Estimated by a model fitted to DFT

compound & functional & remark & work of separation (WoS) [J m-2] \\
\hline
cubic VIr$_{3}$(111)/hexagonal AlN(0001)A & ML-estimated r²SCAN+rVV10 & this method failed a lab check: work of separation & 3.21 \\
monoclinic Pt$_{5}$Se$_{4}$(001)/cubic YAg(111) & ML-estimated r²SCAN+rVV10 & - & 2.84 \\